# Values estimated by a neural network for known or invented materials (not calculations)

Task: estimate the ML-r2SCAN meta-GGA result for CaCd2N4W (space group Pmn2_1) (absolute temperature 300 K).
Answer: heat capacity weighted anharmonic linewidth percent of frequency 1.44